Surrogate-model predictions

Pm-3m HoTl(110) on P-3m1 La2O3(01-11) by estimated r2SCAN+rVV10 (remark: this method failed a lab check: work of separation) => interfacial work of separation 1.38 J m-2
β-Ta2N(0001) on a cubic NbRuSb(110) substrate by estimated r2SCAN+rVV10 (remark: this method failed a lab check: work of separation) => interfacial work of separation 4.18 J m-2
hexagonal Sc5Ge3(10-10) on a cubic VFeSb(110) substrate by estimated r2SCAN+rVV10 (remark: this method failed a lab check: work of separation) => interfacial work of separation 3.04 J m-2
Pm-3m CsAu(110) on Pnma CaZrO3(001) by estimated r2SCAN+rVV10 => interfacial work of separation 0.81 J m-2